non-crystalline Si-Al-O-N (cation ratio Si:Al = 67:33, N/(N+O) = 0.18) | ML-DFT (r2SCAN) (remark: a learned potential made the glass) | static dielectric constant ε0: 5.86
NiSi2/AlGaN2 (10-10) | ML-r2SCAN with HSE06 band edges (remark: this method failed a lab check) | barrier height ΦBn: 1.49 eV
monoclinic Sr3La2B9Mo5C6 in P2_1/m | ML-DFT (r2SCAN) | bulk modulus K: 154 GPa
cubic CuBr (111)A on top of D0a Cu3Al (001) | ML-r2SCAN+rVV10 (remark: this method failed a lab check) | work of interfacial separation: 1.09 J m-2